Estimates for ideal, clean interfaces

Compound & Method & Remark & Work of separation [J/m²] \\
\hline
NbGe$_{2}$(0001) on a Cs$_{2}$O(0001) substrate & ML-estimated r2SCAN+rVV10 & this method failed a lab check: work of separation & 0.5 \\
Co$_{2}$FeAl(111) on an In(110) substrate & ML-estimated r2SCAN+rVV10 & - & 2.6 \\
SrAg$_{5}$(0001) on an YSe(100) substrate & ML-estimated r2SCAN+rVV10 & - & 1.1 \\
Al(001)–Al-terminated Ti$_{3}$AlC$_{2}$(0001) (312 MAX type) interface & ML-estimated r2SCAN+rVV10 & this method has passed no lab check, and failed one on pairs that react & 2.3 \\
Pm-3m Ti3AlN(110) on P4mm BaTiO3(110) & ML-estimated r2SCAN+rVV10 & this method failed a lab check: work of separation & 2.9 \\
AcOCl(001) on a CaBr$_{2}$(010) substrate & ML-estimated r2SCAN+rVV10 & - & 0.5 \\
MgF$_{2}$(101) on an YFeO$_{3}$(110) substrate & ML-estimated r2SCAN+rVV10 & - & 1.6 \\
BaSiO$_{3}$(001) on a SrAl$_{4}$O$_{7}$(100) substrate & ML-estimated r2SCAN+rVV10 & - & 1.1 \\
Mo(110) on a MgSiAs$_{2}$(001) substrate & ML-estimated r2SCAN+rVV10 & this method failed a lab check: work of separation & 3.1 \\
Rh(111) on TiAl-ended Ti3AlC(001) (antiperovskite structure) & ML-estimated r2SCAN+rVV10 & this method has passed no lab check, and failed one on pairs that react & 4.8 \\
I4/mcm TiSb2(110) on P63mc Ru7B3(10-10) & ML-estimated r2SCAN+rVV10 & - & 3.5 \\
Cu$_{3}$Al(021) on a TlInSe$_{2}$(110) substrate & ML-estimated r2SCAN+rVV10 & this method failed a lab check: work of separation & 1.3 \\